## Ni3N (0001) [P6_322] deposited on K2MgH4 (001) [I4/mmm], coincidence cell 2
ML-r2SCAN+rVV10 with HSE06 band edges results
remark: this method failed a lab check
electron Schottky barrier: 1.20 eV

## ordered MgTe0.5Se0.5 [R-3m], interstitial selenium (Se_{i})
ML-r2SCAN with HSE06 band edges results
remark: further charges may be stable
acceptor ionization energy (1-/0): 1.24 eV